Estimates from a network trained on simulations for possibly hypothetical materials.

crystal & symmetry & functional & estimated band gap [eV] \\
\hline
SnZrN$_{2}$O$_{8}$ & P1, no. 1 & ML-DD-r²SCANH with spin-orbit coupling & 5.51 \\